Crystal & Symmetry & Case & Method & Remark & Result \\
\hline
Al24 Ga31 Sb8 Tc1 & No. 160 & - & ML-HSE & - & predicted band gap 0.26 eV \\
amorphous Ti0.9Pb0.1O1.9 on GaN & - & - & ML-r2SCAN with hybrid band edges & a learned potential made the glass; this method failed a lab check & electron barrier 0.59 eV \\
Co8 Hf16 O35 S5 & No. 9 & - & ML-r2SCAN+U & - & hole mass 9.0 m_e \\
H-terminated diamond (110)–NbPd3 interface & - & - & ML-r2SCAN with HSE06 band edges & this method failed a lab check & electron barrier 4.87 eV \\
CsLuMo2O8 & P-3m1 & - & ML-HSE & - & predicted band gap 5.58 eV \\
La4Bi3Te & P2/m & - & ML-r²SCAN & - & phonon-limited resistivity at 300 K 29.4 μΩ cm \\
C1 Ga3 N3 Si1 & No. 156 & neutral nitrogen vacancy, nitrogen-rich environment & ML-r²SCAN & - & formation energy 4.26 eV \\
MnTe (0001) grown on BaCu2S2 (100), lattice match 3 & - & - & ML-r2SCAN+rVV10 with HSE06 band edges & - & valence offset (film less substrate) 0.39 eV \\
Cd5SeS4 & R3m & - & ML-r2SCAN+rVV10 & - & mean lattice thermal conductivity with one isotope of each element at 300 K by the Boltzmann equation in r2SCAN 7.0 W/(m K) \\
KMg7Sn3AsO16 & P2 & - & ML-r²SCAN & - & bulk modulus 116 GPa \\
amorphous Pb54Hf46 oxide & - & - & ML-r2SCAN+rVV10 & a learned potential made the glass & density 8.73 g/cm³ \\
Na1 Ni1 P2 Rb1 & No. 63 & - & ML-HSEsol & - & static dielectric constant 11.0 \\
Ca6La2YTa3O18 & P-1 & - & ML-r²SCAN & - & shear modulus 73 GPa \\
La5Se6S2 & P63mc & (10-13) surface & an ML model of the study of adsorption in HSE06 (starting from r2SCAN+rVV10's structures) & - & adsorption energy of S by HSE06 -0.69 eV \\
Ga2AsSb (110)–HfSi interface & - & - & ML-r²SCAN & - & interface energy 1.04 J/m² \\
Ca-terminated CaTiO3 (010) with an Ir (001) overlayer & - & - & ML-r2SCAN+rVV10 with HSE06 band edges & - & electron barrier 1.22 eV \\
H18C10O3 & No. 2 & - & ML-r2SCAN+rVV10 & - & mean electron effective mass 6.9 m_e \\
Ca3WO6 (10-1) grown on CaMg2As2 (0001) & - & - & ML-r2SCAN+rVV10 with HSE06 band edges & - & valence offset (film less substrate) -3.46 eV \\
LiY8In7S16 & C2/m & - & ML-HSE & - & predicted band gap 1.41 eV \\
Ga1 H4 K1 & No. 62 & - & ML-DD-r2SCANH with spin-orbit coupling & - & predicted band gap 8.34 eV \\
LaSe on 3C-SiC(110) & - & - & ML-r²SCAN & - & interface energy 2.26 J/m² \\
amorphous Ge36Sb15S25Se24 & - & - & an ML model of a learned potential & - & density 4.33 g/cm³ \\
La1 Pd1 Pt1 Sc1 & No. 164 & - & ML-r²SCAN & - & plasma frequency 3.59 eV \\
O3 Sc1 Zr2 & No. 189 & - & ML-r²SCAN & without LO-TO splitting & highest zone-center phonon frequency 565 cm-1 \\